## Fr2HfO3 (Cmcm)
ML-r2SCAN0 results
remark: without LO-TO splitting
highest Γ-point phonon frequency: 739 cm^-1

## Sr7InIr2S2O2 (Cmmm)
ML-r2SCAN meta-GGA results
remark: without LO-TO splitting
highest Γ-point phonon frequency: 398 cm^-1

## Cs2K2TeO5 (P42/mnm)
ML-r2SCAN meta-GGA results
remark: without LO-TO splitting
highest Γ-point phonon frequency: 707 cm^-1

## BaTa2O6 (Amm2)
ML-r2SCAN meta-GGA results
remark: without LO-TO splitting
highest Γ-point phonon frequency: 873 cm^-1

## Sr2MgH6 (P-3m1)
ML-r2SCAN meta-GGA results
remark: without LO-TO splitting
highest Γ-point phonon frequency: 1331 cm^-1

## Hg6GeO8 (Fm-3m)
ML-r2SCAN meta-GGA results
remark: without LO-TO splitting
highest Γ-point phonon frequency: 591 cm^-1

## Li3RhF6 (Pna21)
ML-r2SCAN+U results
remark: without LO-TO splitting
highest Γ-point phonon frequency: 616 cm^-1

## Ca7Al4Ge6 (P222)
ML-r2SCAN meta-GGA results
remark: without LO-TO splitting
highest Γ-point phonon frequency: 350 cm^-1